Estimates, from a fitted model

# ML-estimated formation enthalpy [eV/atom]; ML-estimated point of fusion [kelvin]
Ba₆Se₅O₁₆ -2.22 1300
Li₂.₇₃As₀.₁Se₀.₂₇ -0.47 730
BaSeF6 -2.68 700
MnSi₃ (space group Pm3̄m) -0.14 1300
Cs2Cr2Se7 -0.79 940
Zn₂Hf₃ -0.24 1600
Nb₃Hf₅S₈ -1.50 2100
CoCrO₃ (space group P4mm) -1.80 1600
Rb₂Se₂O₇ (space group P2₁/c) -1.28 650
Hg₂P₆ -0.02 910
Bi₂Se₂.₉₆Te₀.₀₄ -0.28 980
AgCo 0.25 1300
Ge₂OS -0.81 870
PtSr₃ -0.53 1100
FeRe (space group Pm-3m) 0.00 2200
Ba4Na4Zn3Se9 -1.56 1300
CoSb₂P₂O₉ -1.96 1100
Cu₃GdBa₂O₇ -2.11 1600
TlO2 -0.57 1100
TeF6 -2.07 260
CaSP2O8 -2.44 950
CoFO -1.60 1200
ZnLi₃ -0.10 540
Sr2Cd4Ge3S12 -0.99 1200
Cu₂Tl 0.13 840
H₂.₄₃N₁.₂₉F₀.₅₇ -0.39 280
KH₇O₄ -1.21 450
RuMg₃Hf₆Ba₃O₂₀ -3.42 2200
InPd₃ -0.48 1600
Ni₂In₅Zr₄ -0.52 1500
Pt₄Yb₅ -1.07 1700
Ta3Cr4 -0.07 2200